Estimated by a model fitted to DFT

At the estimated r2SCAN+rVV10 level, monoclinic TaS3(10-1) with a fcc Pb(110) overlayer shows an interfacial work of separation of 0.44 J m-2.

According to estimated r2SCAN+rVV10, cubic ScNiBi(100) with a CsCl-type YbIn(110) overlayer (remark: this method failed a lab check: work of separation) has an interfacial work of separation of 1.87 J m-2.

According to estimated r2SCAN+rVV10, F-43m InP(100) on Cmcm SnSe(010) has an interfacial work of separation of 0.55 J m-2.

According to estimated r2SCAN+rVV10, zircon-type ZrSiO4(110) with a tetragonal LuVO4(110) overlayer has an interfacial work of separation of 1.65 J m-2.

According to estimated r2SCAN+rVV10, tetragonal Cs2HgO2(001) with a cubic YMg(100) overlayer (remark: this method failed a lab check: work of separation) has an interfacial work of separation of 0.49 J m-2.

According to estimated r2SCAN+rVV10, hexagonal Ru(10-10) with an orthorhombic Co2Si(001) overlayer has an interfacial work of separation of 4.72 J m-2.

At the estimated r2SCAN+rVV10 level, I41md NbP(001) on P42/mnm MnF2(100) (remark: this method failed a lab check: work of separation) shows an interfacial work of separation of 2.07 J m-2.

According to estimated r2SCAN+rVV10, cubic TiIr3(110) with a L10 MnPt(110) overlayer has an interfacial work of separation of 4.61 J m-2.

According to estimated r2SCAN+rVV10, cubic ZrMo2(111) with a tetragonal CoPt(001) overlayer has an interfacial work of separation of 5.31 J m-2.

According to estimated r2SCAN+rVV10, orthorhombic CaCl2(110) with a hexagonal ScB2(10-11) overlayer (remark: this method failed a lab check: work of separation) has an interfacial work of separation of 0.71 J m-2.

At the estimated r2SCAN+rVV10 level, monoclinic Y2Si2O7(110) with a cubic ZrIr3(100) overlayer (remark: this method failed a lab check: work of separation) shows an interfacial work of separation of 1.59 J m-2.

At the estimated r2SCAN+rVV10 level, cubic BaF2(111) with a tetragonal CuAlS2(110) overlayer shows an interfacial work of separation of 0.94 J m-2.